Calculated results with some random noise added

Task: estimate the approximate HSE06 result for the O_Se substitutional defect directly beside the H interstitial in bulk 2H-WSe2.
Answer: 0/-1 level below the conduction band minimum 0.11 eV

Q: What does approximate HSE06 give for the F_C-Ti_Si pair in 4H-SiC?
A: The binding energy (positive if they attract) (F_C(+3) + Ti_Si(0) → F_C–Ti_Si(+3)) is 0.77 eV.

Q: What does approximate HSE06 give for a single N vacancy immediately neighbouring Si substituting for N in β-Si3N4?
A: The +2/+1 level relative to the VBM is 1.4 eV.

Q: What does approximate HSE06 give for S on C's site next to S on C's site in cubic diamond (C)?
A: The E(0/-1) − E_VBM is 3.51 eV.

Task: estimate the approximate HSE06 result for the 1NN complex of the Hf-on-Zr substitution with the H_i defect in monoclinic ZrO2.
Answer: thermodynamic +1/-1 level above the valence band 3.84 eV

Q: What does approximate HSE06 give for N on O's site next to Y on Ge's site in quartz-type GeO2 (remark: N_O–Y_Ge(+3) can rearrange into a lower defect; N_O–Y_Ge(+3) may not be converged; N_O–Y_Ge can rearrange into a lower defect; the host may rearrange around N_O–Y_Ge(+2); a lower state of N_O–Y_Ge(+3) may be missing)?
A: The +3/+2 transition level relative to the CBM (downward) is 5.52 eV.

Q: What does approximate HSE06 give for the 1NN complex of one S atom in place of a host O atom with Zr occupying one Si site in alpha-quartz SiO2 [P3221] (remark: S_O–Zr_Si(+3) may not be converged; the host may rearrange around S_O–Zr_Si(+2))?
A: The +3/+2 charge-state transition energy above the VBM is 0.16 eV.

Task: estimate the approximate HSE06 result for Ga on Sn's site next to N on O's site in rutile SnO2.
Answer: binding energy with pair and constituents neutral 0.82 eV

Task: estimate the approximate HSE06 result for the nearest-neighbour configuration of a single H interstitial and a vacancy on the Ca sublattice in α-CaF2.
Answer: binding energy (positive if they attract) (v_Ca(-1) + H_i(+1) → v_Ca–H_i(0)) 1.8 eV

Task: estimate the approximate HSE06 result for Sc on Ga's site next to interstitial Ga in α-GaN (remark: Sc_Ga–Ga_i(+3) has rearranged away from the named sites).
Answer: binding energy (positive if they attract) (Fermi level at the valence band's top) 1.16 eV

Task: estimate the approximate HSE06 result for Ca in place of one Ga atom beside C at an O site in β-Ga2O3 (remark: the host may rearrange around C_O–Ca_Ga(+3); C_O–Ca_Ga(+3) may not be converged; the host may rearrange around C_O–Ca_Ga(+1)).
Answer: distance of the +3/+1 level below the conduction band 1.62 eV

Q: What does approximate HSE06 give for a nearest-neighbor pair of Na replacing a Mg atom and Ga substituting for Mg in rock-salt MgO?
A: The pair binding energy for a Fermi level at mid-gap is 0.31 eV.